At the ML-r2SCAN+D3 level, amorphous As38Si9Se38Te15 (remark: a learned potential made the glass) shows a ΔE_f of -0.1 eV per atom.
At the ML-r²SCAN level, crystalline MoZrC2 on amorphous ZrO2 (remark: a learned potential made the glass; this method failed a lab check) shows an eWF of 4.0 eV.
At the ML-r²SCAN level, Y3NiGe3 [C2/m, monoclinic] shows a formation energy from the elements of -0.9 eV per atom.
At the ML model of the study of adsorption in HSE06+D4 (starting from r2SCAN's structures) level, the (101) surface of RhPtGa3 [Immm] shows a HSE06-D4 adsorption energy of H2O of -0.5 eV.
According to ML-r2SCAN+rVV10, amorphous C34H66 at 2.050 g/cm³ (remark: a learned potential made the glass) has an E-modulus of 167 GPa.
According to ML-r²SCAN, ordered Cs1.5K0.5HfO3 [Pmc21, orthorhombic] has a formation energy from the elements of -2.7 eV per atom.
According to ML-r²SCAN, GeTi2O6 [P-1, triclinic] has a formation energy from the elements of -2.8 eV per atom.
According to ML-r2SCAN+U, Cu3Be2O5 [C2, monoclinic] has an electron effective mass of 5 mₑ.
According to ML-r²SCAN, Ca2Ta2Be2Si5O18 [P-42m, tetragonal] (remark: without LO-TO splitting) has an ω_max(Γ) of 1102 1/cm.
At the ML-r2SCAN+rVV10 level, an ordered RbSe0.25S0.75(131) slab [Cmmm, orthorhombic] shows a surface energy γ of 0.3 J/m².
At the ML-r²SCAN level, Mn4Co8Ga3Si [R-3m, rhombohedral] shows a predicted bandgap energy of 0.0 eV.
At the ML-r²SCAN level, Rb4Ce3YS8 [R-3m, rhombohedral] shows a r2SCAN electronic dielectric constant of 4.5.